Approximate values from a learned model for known or invented materials:

SrLa3Ga4Pt6 in P1, No. 1 | ML-r2SCAN | C44: 31.8 GPa
C6H6Mg2O6 in C2/m, No. 12 | ML-r2SCAN+rVV10 | C44: 20.0 GPa
Cr3CGe in Cmcm | ML-r2SCAN | C44: 88.4 GPa
CaSnF6 in Fm-3m, No. 225 | ML-r2SCAN | C44: 9.0 GPa
RuTe4O4F6 in P-1, No. 2 | ML-r2SCAN+rVV10 | C44: 18.3 GPa
LaY4Zn4Ir4Pt in R-3m, No. 166 | ML-r2SCAN | C44: 36.9 GPa
CaLa4Cu5 in P4/mmm | ML-r2SCAN | C44: 19.5 GPa
YWSi3 in P21/m, No. 11 | ML-r2SCAN | C44: 96.0 GPa
Sr2ZrMoO6 in I4/mmm, No. 139 | ML-r2SCAN+U | C44: 60.2 GPa
Si2PLa in I-42d, No. 122 | ML-r2SCAN+rVV10 | C44: 46.3 GPa
TbRh4P12 in Im-3 | ML-r2SCAN | C44: 81.5 GPa
Au2InLa in Fm-3m, No. 225 | ML-r2SCAN | C44: 13.8 GPa
HfPdNb in Pnma, No. 62 | ML-r2SCAN | C44: 61.4 GPa
DyTh6Sn6IrS8 in Cmcm, No. 63 | ML-r2SCAN | C44: 42.6 GPa
Co4Si4NiGe3 in Pnma, No. 62 | ML-r2SCAN | C44: 107.5 GPa
K2Mg3SiP4 in Ibam, No. 72 | ML-r2SCAN+rVV10 and r2SCAN | C44: 16.0 GPa